Machine-learning estimates, not calculations

ML-predicted HSE06 predicts that the As_O-V_O pair in the +3 charge state in garnet Y3Al5O12 has a migration barrier of 2.26 eV.
ML-estimated HSE06 gives substitutional F on the Si sublattice paired with an O interstitial in zinc-blende SiGe (F-43m) (an ordered alloy) (remark: shallow levels aren't counted) a 0/-1 ionization level above the VBM of 0.74 eV.
ML-estimated HSE06 gives a complex of a gallium atom occupying a germanium site and substitutional lutetium on the germanium sublattice in tetragonal GeO2 an energy released by the reaction Ga_Ge(-1) + Lu_Ge(0) → Ga_Ge–Lu_Ge(-1) of 0.26 eV.
ML-HSE06 predicts that the 1NN complex of the Ni interstitial with a single C atom replacing O in β-Ga2O3 (remark: shallow levels aren't counted) has a +2/+1 ionization level above the VBM of 2.56 eV.